Estimated by a model fitted to DFT

## SiC (F4̄3m), vacancy-mediated Mo diffusion on the C sublattice, 3C, q=-2
ML-HSE06 hybrid DFT results
migration barrier: 4.6 eV